ordered Al$_{0.5}$Ga$_{0.5}$As$_{0.5}$P$_{0.5}$ (R3m)
functional: ML-r²SCAN
r2SCAN electronic dielectric constant: 9.1

amorphous Hf37Ge36Si27 oxide
functional: ML-r²SCAN+rVV10
remark: a learned potential made the glass
formation energy E$_f$: -2.75 eV atom⁻¹

amorphous Al98Co2 oxide
functional: ML-r²SCAN+rVV10
remark: a learned potential made the glass
formation energy E$_f$: -3.21 eV atom⁻¹

amorphous Al60Y21Co19
functional: ML-r²SCAN
remark: a learned potential made the glass
mass density ρ$_m$: 4.24 g/cm³

P63cm YInO3(10-10) on R-3m MgCN2(11-20), fit 3
functional: ML-r²SCAN+rVV10 with HSE06 band edges
band offset VBM(YInO$_3$) − VBM(MgCN$_2$): -0.94 eV

Ag(001) on a Sr-terminated SrSnO$_3$(010) (orthorhombic perovskite structure) substrate
functional: ML-r²SCAN+rVV10 with HSE06 band edges
Φ$_{Bn}$: 0.87 eV

AuIn$_2$(111)/ML GaS
functional: ML-r²SCAN+rVV10 with HSE06 band edges
remark: this method failed a lab check
Φ$_{Bn}$: 0.60 eV

Rh(001) on an YB$_6$(111) (calcium hexaboride structure) substrate
functional: ML-r²SCAN+rVV10
remark: this method failed a lab check
ideal work of separation: 3.91 J m-2

amorphous C36B31Au14Si19 at 2.240 g/cm³
functional: ML-r²SCAN+rVV10
remark: a learned potential made the glass
formation energy E$_f$: 0.20 eV atom⁻¹

ScZn contact on β-Ga$_2$O$_3$(100)
functional: ML-r²SCAN
specific interface energy γ$_i$: -4.29 J m-2

WB contact on ZnO(0001)
functional: ML-r²SCAN
specific interface energy γ$_i$: 1.34 J m-2

amorphous Ta53Al18Sc15Ge14 oxide
functional: ML-r²SCAN
remark: a learned potential made the glass
predicted bandgap energy with band tails included: 3.79 eV

Al$_x$Ga$_{1-x}$As (x = 0.4375)/Al$_{0.375}$Ga$_{0.625}$As$_{0.75}$P$_{0.25}$ heterojunction grown on Al$_{0.3125}$Ga$_{0.6875}$As(001)
functional: ML-HSE06+SOC
remark: this method failed a lab check
band offset CBM(Al$_{0.375}$Ga$_{0.625}$As$_{0.75}$P$_{0.25}$) − CBM(Al$_{0.4375}$Ga$_{0.5625}$As): -0.07 eV

AlAs$_{1-x}$Sb$_x$ (x = 0.875)/InP heterojunction grown on InP(001)
functional: ML-HSE06+SOC
remark: this method failed a lab check
band offset VBM(AlAs$_{0.125}$Sb$_{0.875}$) − VBM(InP): 0.82 eV

(311)-oriented D03 Fe$_3$Ge surface
functional: ML-r²SCAN
work function: 4.19 eV

Si$_{18}$Sb$_{22}$Te$_{60}$ glass
functional: ML-r²SCAN+rVV10
remark: a learned potential made the glass
Young's modulus E: 18.6 GPa

TaI2Cl2 (Immm), O on Cl's site
functional: ML-r²SCAN+rVV10 with HSE06 band edges
remark: further charges may be stable
E(0/-) - E$_{VBM}$: 1.16 eV

Ti$_2$AlN(0001) on Cs$_2$ZrCl$_6$(111)
functional: ML-r²SCAN+rVV10
remark: this method failed a lab check
ideal work of separation: 0.78 J m-2

(01$\bar{1}$5)-oriented Ge$_3$C$_9$N$_{16}$ surface (R$\bar{3}$m)
functional: ML-r²SCAN
VBM depth below vacuum: 6.25 eV

(10$\bar{1}$2)-oriented La$_2$Se$_2$SiN$_2$ surface (P$\bar{3}$m1), from the bulk band edges
functional: ML-HSE06
VBM depth below vacuum: 5.19 eV

NaSe$_2$ (I$\bar{4}$2d)
functional: ML-r²SCAN
K$_0$: 17.8 GPa

Ag(111)/CsICl$_2$(0001), coincidence cell 4
functional: ML-r²SCAN+rVV10 with HSE06 band edges
remark: this method failed a lab check
Φ$_{Bn}$: 1.39 eV

VScLaLiO$_6$ (C2/c), neutral oxygen-site vacancy, oxygen-rich environment
functional: ML-r²SCAN
defect formation enthalpy ΔH$_f$: 4.73 eV

CdMn$_2$N (P6$_3$/mmc), neutral nitrogen-site vacancy, nitrogen-rich environment
functional: ML-r²SCAN
defect formation enthalpy ΔH$_f$: 1.97 eV